Output of a DFT surrogate (not calculations).

formula; space group; case; theory; remark; result
La2O3(0001) [P-3m1]/BaS(100) [Fm-3m] heterojunction; -; -; ML-r2SCAN+rVV10 with HSE06 band edges; -; valence band lineup (La2O3 measured from BaS) -1.03 eV
(11-3)-oriented AgCr2O4 surface; P2/m, monoclinic; -; ML-r²SCAN; -; electron work function 5.24 eV
Cr solute in Rh at 550 K; -; -; ML-r²SCAN; -; free energy change per solute atom on segregation from the bulk to grain boundaries -0.11 eV
(112)-oriented ScPt2B2C surface; I4/mmm, tetragonal; -; ML-r²SCAN; -; electron work function 4.65 eV
amorphous AsSbSe (atomic ratio As:Sb:Se = 40:14:46); -; -; ML-r2SCAN with HSE06's shift; "a learned potential made the glass; this method failed a lab check"; estimated Tauc gap energy E_T 1.26 eV
Al0.8125In0.1875P/In0.0625Al0.9375As0.0625P0.9375 heterojunction (substrate: InP(001)); -; -; ML-HSE06 + spin-orbit coupling; this method failed a lab check; valence band lineup (In0.1875Al0.8125P measured from In0.0625Al0.9375As0.0625P0.9375) -0.01 eV
GeTeO4; C2; Cl on O's site, in the growth that favours it most; ML-r2SCAN with HSE06 band edges; further charges may be stable; defect formation energy with E_F halfway between the VBM and CBM 1.41 eV
Ag2NiGeS4; P1, triclinic; V_Ni center, at the defect's most favorable μ limit; ML-r2SCAN with HSE06 band edges; further charges may be stable; defect formation energy with E_F halfway between the VBM and CBM 0.90 eV
OsIr/a-ZrO2 stack, interfacial oxygen 4.5 nm⁻²; -; -; ML-r²SCAN; a learned potential made the glass; work per unit area to separate the interface without relaxation 2.32 J m-2
KV2O5; C2/m, monoclinic; -; ML-r²SCAN; -; modulus of elasticity in shear 28.7 GPa
Na in Ta at 900 K; -; -; ML-r²SCAN; -; free energy change per solute atom on segregation from the bulk to grain boundaries -0.99 eV
AlCr3GeBi3; Pm-3, cubic; -; ML-r²SCAN; -; estimated bandgap energy 0.00 eV
K4TiSiF12; P-3m1, trigonal; -; ML-r²SCAN; -; conduction-band effective mass 37 m₀
Ga4SiC4; Amm2; -; ML-r²SCAN; -; bulk modulus 167 GPa
(105)-oriented TiNbO4 surface; I-4m2, tetragonal; -; ML-r²SCAN; -; surface energy σ 0.94 J m-2
NaVO2(ReO4)·H2O; P212121; -; ML-r²SCAN; -; conduction-band effective mass 7.0 m₀
In2GeS4; P-3m1, trigonal; -; ML-r2SCAN+D4; -; modulus of elasticity in shear 15.7 GPa
Bi2MoO6; P42/mnm; -; an ML model of an optimally tuned hybrid with spin-orbit coupling; -; estimated bandgap energy 1.38 eV
BaLaZnTl; F-43m, cubic; -; ML-r²SCAN; -; ΔH_f -0.35 eV per atom
InGaP2(110) covered by PdAs2; -; -; ML-r²SCAN; -; interfacial energy 0.80 J m-2
AuGaTe2; Ibam, orthorhombic; -; ML-HSEsol; -; static k value 11.4
SrLaAgTeS2; I-4m2, tetragonal; -; ML-HSE; -; estimated bandgap energy 1.87 eV
La12Si3Ni7Sb4Rh2; R3m; -; ML-r2SCAN+rVV10; -; ħω_p 1.54 eV
(110)-oriented Ag3PS4 surface; Pmn21, orthorhombic; from the bulk band edges; ML-HSE; -; ionization energy 5.98 eV